crystal, symmetry, system, method, remark, result
melt-quenched amorphous S81Si19, -, -, ML-r2SCAN with HSE06's shift, a learned potential made the glass; this method failed a lab check, estimated Tauc-plot optical bandgap 2.7 eV
monoclinic YZnGaSe3, P2_1/m, -, ML-r2SCAN+rVV10, -, conduction-band effective mass 0.6 mₑ
tetragonal Ba2Al2Sn5, P4/mmm, "single Ba ↔ Sn site swap, charge: 0", ML-r2SCAN, -, antisite pair formation energy (nearby sites) 1.3 eV
"In0.25Ga0.75As0.25Sb0.75/AlGaSb (81.25% Al) heterostructure, pseudomorphic on In0.25Al0.75Sb(001)", -, -, ML-HSE06 + SOC, this method failed a lab check, band offset VBM(In0.25Ga0.75As0.25Sb0.75) − VBM(Al0.8125Ga0.1875Sb) 0.3 eV